{"formula": "AlAs₀.₈₇₅P₀.₁₂₅/In₀.₈₁₂₅Ga₀.₁₈₇₅As₀.₇₅P₀.₂₅, pseudomorphic on InP(001)", "xc": "ML-HSE06+SOC", "remark": "this method failed a lab check", "hole barrier from the first layer into the second layer [eV]": -0.36}
{"formula": "Hg₃Te₂S (112̄0)", "sg": "No. 174", "xc": "ML-r²SCAN+rVV10", "γ_surf [J/m2]": 0.22}
{"formula": "RbCr3F9", "sg": "P6/mmm", "xc": "ML-r²SCAN+U", "formation enthalpy [eV per atom]": -3.00}
{"formula": "tetragonal Hf₅Te₄(100) deposited on cubic MgF₂(110)", "xc": "ML-r²SCAN+rVV10 with HSE06 band edges", "remark": "this method failed a lab check", "Ec − EF at the interface [eV]": 2.06}
{"formula": "Hf₂In₁₃SiBi₃As", "sg": "No. 2", "xc": "ML-r2SCAN", "B0 [GPa]": 47.3}
{"formula": "SbTe glass (atomic ratio Sb:Te = 8:92)", "xc": "ML-r²SCAN+D3", "remark": "a learned potential made the glass", "per-atom formation energy [eV per atom]": 0.09}
{"formula": "amorphous SiO₂/HfO₂ with a mixed-oxide dipole layer (75% Ba, 25% Sm)", "xc": "ML-r2SCAN", "remark": "a learned potential made the glass; this method failed a lab check; the HfO2 is largely crystalline", "ΔVth [V]": -1.187}
{"formula": "Gd₂Ga₃Ge₃Rh₂", "sg": "No. 107", "xc": "ML-r2SCAN", "bare plasma frequency ωpl [eV]": 3.45}
{"formula": "Cs₂Sn₂S₃", "sg": "No. 194", "xc": "ML-r²SCAN and r²SCAN+rVV10", "total (electronic + ionic) dielectric constant": 9.6}
{"formula": "Rb₃LaTe₂O₉", "sg": "No. 194", "xc": "ML-r2SCAN", "predicted band-gap energy [eV]": 3.56}
{"formula": "PdGe/BeTe(110) interface", "xc": "ML-r2SCAN", "interfacial energy γ [J/m2]": 1.05}
{"formula": "AsS glass (atomic ratio As:S = 11:89)", "xc": "ML-r²SCAN+D3", "remark": "a learned potential made the glass", "per-atom formation energy [eV per atom]": 0.02}